# ML estimates for possibly hypothetical materials (not first-principles results)

Calculations on TcGe2 (C2/m) with ML-DFT (r2SCAN) yield an Im ε_inter at ħω = 1.5 eV of 12.1.
Calculations on MgMn2Sn2RuPt6 (Pmc21) with ML-DFT (r2SCAN) yield an Im ε_inter at ħω = 1.5 eV of 32.5.